{"compound": "V3Pd/AlGaN2(0001)", "method": "ML-r2SCAN with HSE06 band edges", "remark": "this method failed a lab check", "electron barrier [eV]": 0.8}
{"compound": "VP/ZnO(0001)", "method": "ML-r2SCAN with HSE06 band edges", "remark": "this method failed a lab check", "electron barrier [eV]": -0.3}
{"compound": "Ti2Ga/ZnO(10-10)", "method": "ML-r2SCAN with HSE06 band edges", "remark": "this method failed a lab check", "electron barrier [eV]": -0.3}
{"compound": "Ti3Cu4/CdZnTe2(110)", "method": "ML-r2SCAN with HSE06 band edges", "remark": "this method failed a lab check", "electron barrier [eV]": 0.3}